Machine-learning estimates, not calculations

surrogate r²SCAN+rVV10 predicts that Pa-3 ZnSe2(100) on F-43m CdTe(100) has an interface separation energy of 0.49 J m-2.

surrogate r²SCAN+rVV10 predicts that a GeS (100) (Pnma)/ZrCoBi (110) (F4̄3m) junction has an interface separation energy of 1.27 J m-2.

surrogate r²SCAN+rVV10 predicts that Fm-3m Cu(111) on R-3m AgInO2(01-12) (remark: this method failed a lab check: work of separation) has an interface separation energy of 1.51 J m-2.

surrogate r²SCAN+rVV10 gives Pbam Bi2Al4O9(100) on Cmc21 BaZnF4(010) an interface separation energy of 0.59 J m-2.